Estimated by a model fitted to DFT

Task: estimate the surrogate r2SCAN+rVV10 result for WN(0001)/Sr(10$\bar{1}$0).
Answer: work of separation W$_{sep}$ 4.22 J/m^2

Q: What does surrogate r2SCAN+rVV10 give for V$_3$B$_4$(001)/WB$_2$(10$\bar{1}$2)?
A: The work of separation W$_{sep}$ is 4.88 J/m^2.

Task: estimate the surrogate r2SCAN+rVV10 result for V$_8$N(110)/Pd(100).
Answer: work of separation W$_{sep}$ 5.49 J/m^2

Task: estimate the surrogate r2SCAN+rVV10 result for Zn$_3$Mo$_2$O$_9$(101)/CaO(100).
Answer: work of separation W$_{sep}$ 0.71 J/m^2